Estimates for ideal, clean interfaces

With ML-estimated r2SCAN+rVV10, we obtain for TaN (11-20) (P-62m) on TaIr3 (100) a work of separation of 3.9 J/m².
Calculations on TaC (100) on LiF (100) with ML-estimated r2SCAN+rVV10 (remark: this method failed a lab check: work of separation) yield a work of separation of 0.4 J/m².
With ML-estimated r2SCAN+rVV10, we obtain for ZrTe2 (0001) on RbYS2 (0001) (remark: this method failed a lab check: work of separation) a work of separation of 0.3 J/m².
Calculations on P63/mmc C(0001) on C2/m Zn2V2O7(021) with ML-estimated r2SCAN+rVV10 (remark: this method failed a lab check: work of separation) yield a work of separation of 0.2 J/m².